crystal & space group & functional & estimated band gap E$_{g}$ [eV] \\
\hline
MnHf$_{7}$Ge$_{8}$O$_{32}$ & Fmm2, no. 42 & ML-r²SCAN & 1.76 \\
Al$_{22}$Ga$_{8}$Sb$_{23}$As$_{7}$ & Ima2, no. 46 & ML-r2SCAN+rVV10 & 1.00 \\
Ba$_{16}$Ag$_{8}$Sc$_{7}$AlO$_{32}$ & I4/mmm, no. 139 & ML-GGA-PBEsol & 1.81 \\
ZrIrZnP & F$\bar{4}$3m, no. 216 & ML-r²SCAN & 0.00 \\
NiGa$_{2}$GeN$_{4}$ & P2$_{1}$, no. 4 & ML-r²SCAN & 0.63 \\
LaHg$_{2}$Cu & Cmcm, no. 63 & ML-r²SCAN & 0.00 \\
Ni$_{5}$Rh$_{2}$Pt$_{2}$ & C2/m, no. 12 & ML-r²SCAN & 0.00 \\
BaCa$_{4}$Ir$_{2}$Au & R$\bar{3}$m, no. 166 & ML-r²SCAN & 0.00 \\